* amorphous 60La$_2$O$_3$·24HfO$_2$·16ZrO$_2$: ML-r2SCAN with HSE06's shift (remark: a learned potential made the glass; this method failed a lab check) estimated optical gap E_opt from Tauc extrapolation 5.1 eV
* Ca3YbO4 in Cmmm: ML-DFT-HSE06 estimated band gap 0.8 eV